Surrogate-model predictions

crystal & method & ideal work of separation [J/m2] \\
\hline
film of Ni$_2$In$_3$(10-10) [P-3m1] on Ag$_3$Sn(100) [Pmmn] & ML-estimated r2SCAN+rVV10 & 2 \\
film of CuGaSe$_2$(101) [I-42d] on Ba$_2$ZnSb$_2$(110) [Ibam] & ML-estimated r2SCAN+rVV10 & 0.69 \\